Compound; Space group; Case; Functional; Remark; Result
Hg2P2O7·2H2O; P-1; La on Hg's site; ML-DD-RSH-CAM; further charges may be stable; transition level above valence band (+1/0) 4.69 eV
ScAu/β-Ga2O3(001) metal-semiconductor junction; -; -; ML-r²SCAN with HSE06 band edges; this method failed a lab check; electron barrier -0.12 eV
V2TeAsO6F5; Imma; -; ML-HSE06 with spin-orbit coupling where it matters, over all directions; -; electron effective mass 4.9 m_e
AlP0.8125Sb0.1875/Si0.8125Ge0.1875 on Ge(110); -; -; ML-HSE06+SOC; this method failed a lab check; electron barrier from the first layer into the second -0.13 eV
calcium gold nitride Ca6AuN; C2/m; (010) surface; an ML model of the study of adsorption in HSE06 (starting from r²SCAN's structures); -; adsorption energy of Cl by HSE06 -3.09 eV
amorphous Tm0.9Mg0.1O1.45 on 4H-SiC; -; -; ML-r²SCAN with hybrid band edges; "a learned potential made the glass; this method failed a lab check; 4f levels left out"; electron barrier -0.01 eV
praseodymium hafnium zirconium oxide Pr4HfZrO10; Pnma; -; ML-r²SCAN+rVV10; -; mean lattice thermal conductivity with one isotope of each element at 300 K by the Boltzmann equation in r2SCAN 3.6 W/(m K)
ScSe on c-BN(110); -; -; ML-r²SCAN; -; interface energy 2.59 J/m²